Formula & Symmetry & Case & Theory & Remark & Result \\
\hline
V$_{3}$Ir contact to Si(110), with F segregated at the interface & - & - & ML-r²SCAN with HSE06 band edges & this method failed a lab check & electron injection barrier 0.53 eV \\
YFeSiO5 & C2/c & (100) surface & ML-DFT-r2SCAN & - & ionization potential (IP) 5.99 eV \\
Pd$_{3}$Sn contact to H-terminated diamond(001) & - & - & ML-r²SCAN with HSE06 band edges & this method failed a lab check & electron injection barrier 4.91 eV \\
In0.1875Al0.3125Ga0.5As/In0.25Al0.625Ga0.125As0.375Sb0.625 on In0.625Al0.375As(001) & - & - & ML-HSE06+SOC & this method failed a lab check & valence band offset ΔE$_{v}$ (positive if lower in In$_{0.25}$Al$_{0.625}$Ga$_{0.125}$As$_{0.375}$Sb$_{0.625}$) -0.33 eV \\
Ti4GaFe3Bi4Pb4O24 & Pc & - & ML-r²SCAN+U & - & effective mass of a hole (m*$_{h}$) 2.07 mₑ \\
CdTe/Zn$_{0.5}$Hg$_{0.5}$Te heterojunction (substrate: CdTe(001)) & - & - & ML-HSE06+SOC & this method failed a lab check & conduction band offset ΔE$_{c}$ (positive if lower in CdTe) -0.43 eV \\
Pb$_{2}$TlBS$_{4}$ & I$\bar{4}$ & - & ML-DFT-r2SCAN & - & estimated E$_{g}$ 1.48 eV \\
K$_{3}$YSc$_{2}$S$_{6}$ & C2/m & (10$\bar{1}$) slab & ML-DFT-r2SCAN & - & ionization potential (IP) 4.97 eV \\
InAs/In$_{0.8125}$Al$_{0.1875}$As$_{0.625}$P$_{0.375}$ heterojunction (substrate: GaSb(001)) & - & - & ML-HSE06+SOC & this method failed a lab check & conduction band offset ΔE$_{c}$ (positive if lower in InAs) 0.41 eV \\
glassy Fe$_{0.42}$Co$_{0.27}$Al$_{0.18}$Zr$_{0.13}$ & - & - & ML-DFT-r2SCAN & a learned potential made the glass & formation energy per atom (E$_{form}$) -0.08 eV/atom \\
Na dissolved in Ru at 550 K & - & - & ML-DFT-r2SCAN & - & Gibbs free energy of grain boundary segregation -0.95 eV \\
SrYMgTaO$_{6}$ & Pc & (010) slab & ML-DFT-r2SCAN & - & ionization potential (IP) 6.11 eV \\